Surrogate-model predictions

Within ML-estimated r2SCAN+rVV10, TiAl(101) [P4/mmm]/Nb₂Se₉(010) [P-1] (remark: this method failed a lab check: work of separation) is found to have a work of separation of 2.2 J/m².
CaHBr(001) [P4/nmm]/Sr₃V₂O₈(01-12) [R-3m] was studied in ML-estimated r2SCAN+rVV10, where its work of separation equals 0.33 J/m².